Machine-learning estimates, not calculations

At the ML-predicted r2SCAN+rVV10 level, SnSe(010) (Cmcm) covered by LaZn5(10-10) (P6/mmm) (remark: this method failed a lab check: work of separation) shows an interface separation energy of 1.31 J/m^2.
According to ML-predicted r2SCAN+rVV10, CaS(100) (Fm-3m) covered by Ta2Si(101) (I4/mcm) (remark: this method failed a lab check: work of separation) has an interface separation energy of 1.34 J/m^2.
At the ML-predicted r2SCAN+rVV10 level, BaNb4O6(001) (P4/mmm) covered by WC(11-20) (P-6m2) shows an interface separation energy of 1.99 J/m^2.
At the ML-predicted r2SCAN+rVV10 level, V(110) on MoSi2(110) (molybdenum disilicide structure) (remark: this method has passed no lab check, and failed one on pairs that react) shows a work of interfacial separation per unit area of 4.9 J/m^2.
At the ML-predicted r2SCAN+rVV10 level, Fm-3m Cu(110) on Fm-3m K2Pt(111) (remark: this method failed a lab check: work of separation) shows an interface separation energy of 1.48 J/m^2.
According to ML-predicted r2SCAN+rVV10, P4/mmm TiAl(110) on R-3m NaInSe2(11-20) (remark: this method failed a lab check: work of separation) has an interface separation energy of 1.65 J/m^2.
At the ML-predicted r2SCAN+rVV10 level, R-3 Mo3Te4(01-12) on I4/m Nb5Te4(100) shows an interface separation energy of 1.03 J/m^2.
At the ML-predicted r2SCAN+rVV10 level, CdBr2(0001) (P63mc) covered by TaRu(110) (P4/mmm) (remark: this method failed a lab check: work of separation) shows an interface separation energy of 0.55 J/m^2.
At the ML-predicted r2SCAN+rVV10 level, ScPt(111) (Pm-3m) covered by Mo(110) (Im-3m) shows an interface separation energy of 3.5 J/m^2.
At the ML-predicted r2SCAN+rVV10 level, MoC(10-11) (P-6m2) covered by Dy(0001) (P63/mmc) shows an interface separation energy of 3.52 J/m^2.
According to ML-predicted r2SCAN+rVV10, Nb5Ge3(101) (I4/mcm) covered by LuMg(110) (Pm-3m) has an interface separation energy of 3.05 J/m^2.
At the ML-predicted r2SCAN+rVV10 level, RuSi(100) (P213) covered by RhSi(100) (P213) (remark: this method failed a lab check: work of separation) shows an interface separation energy of 3.66 J/m^2.
At the ML-predicted r2SCAN+rVV10 level, R-3c RhF3(01-12) on Cmc21 Si2N2O(100) shows an interface separation energy of 3.35 J/m^2.
According to ML-predicted r2SCAN+rVV10, MgTe(10-10) (P63mc) covered by NaF(100) (Fm-3m) has an interface separation energy of 0.48 J/m^2.
At the ML-predicted r2SCAN+rVV10 level, Nb2AlC(0001) (P63/mmc) covered by TaSi2(0001) (P6422) shows an interface separation energy of 5.25 J/m^2.
At the ML-predicted r2SCAN+rVV10 level, NbP(001) (I41md) covered by Ni3Se2(01-12) (R32) shows an interface separation energy of 2.77 J/m^2.
According to ML-predicted r2SCAN+rVV10, SrSb2O6(11-20) (P-31m) covered by GaN(10-10) (P63mc) has an interface separation energy of 2.21 J/m^2.
At the ML-predicted r2SCAN+rVV10 level, Cu6Sn5(001) (C2/c) covered by Y2C(10-14) (R-3m) shows an interface separation energy of 2.33 J/m^2.
At the ML-predicted r2SCAN+rVV10 level, Y6WO12(11-20) (R-3) covered by Ti3AlN(100) (Pm-3m) (remark: this method failed a lab check: work of separation) shows an interface separation energy of 1.6 J/m^2.
According to ML-predicted r2SCAN+rVV10, BaSrTi2O6(100) (I4mm) [perovskite (110)] covered by ZrGe(110) (Pnma) (remark: this method failed a lab check: work of separation) has an interface separation energy of 1.99 J/m^2.
At the ML-predicted r2SCAN+rVV10 level, Ho(10-11) (P63/mmc) covered by TiSe(10-10) (P63/mmc) shows an interface separation energy of 2.16 J/m^2.
At the ML-predicted r2SCAN+rVV10 level, KMgF3(110) (Pm-3m) covered by Pt(111) (Fm-3m) (remark: this method failed a lab check: work of separation) shows an interface separation energy of 0.57 J/m^2.
According to ML-predicted r2SCAN+rVV10, Fe(110) on TiSi(210) (FeB structure) (remark: this method has passed no lab check, and failed one on pairs that react) has a work of interfacial separation per unit area of 4.08 J/m^2.
At the ML-predicted r2SCAN+rVV10 level, PbF2(111) (Fm-3m) covered by NiB(010) (Cmcm) (remark: this method failed a lab check: work of separation) shows an interface separation energy of 0.71 J/m^2.